Ca<sub>2</sub>RaGe<sub>2</sub>OS<sub>6</sub> [P-1, #2] by ML-r2SCAN => optical dielectric constant calculated with r2SCAN 4.47
BaLaAuS3 [Cmcm] by ML-r2SCAN => high-frequency relative permittivity 6.35
Sc2CsCuO2S2 [P-4m2] by ML-HSE06 => high-frequency relative permittivity 4.95
ScZn2FeF10 [R3m] by ML-HSE06 => high-frequency relative permittivity 2.24
RaSrZn<sub>3</sub>O<sub>5</sub> [P6<sub>3</sub>/m, #176] by ML-r²SCANh => high-frequency relative permittivity 3.67
PbTi(PO<sub>4</sub>)<sub>2</sub> [C2/c, #15] by ML-HSE06 => high-frequency relative permittivity 3.60
TlAgZn<sub>14</sub>S<sub>16</sub> [P-4m2, #115] by ML-r²SCAN+U and PBEsol+U => high-frequency relative permittivity 6.37
Ca<sub>4</sub>AsSbO [I4mm, #107] by ML-r2SCAN => high-frequency relative permittivity 7.21
Ca<sub>3</sub>Ga<sub>2</sub>As<sub>4</sub> [C2/c, #15] by ML-r²SCANh => high-frequency relative permittivity 9.2
In2WO6 [P42/mnm] by ML-r2SCAN => high-frequency relative permittivity 5.01
YAl<sub>4</sub>BN<sub>6</sub> [R-3m, #166] by ML-r2SCAN => optical dielectric constant calculated with r2SCAN 4.69
C<sub>18</sub>H<sub>10</sub>Y<sub>2</sub>CuO<sub>14</sub> [P-1, #2] by ML-HSE06 => high-frequency relative permittivity 2.96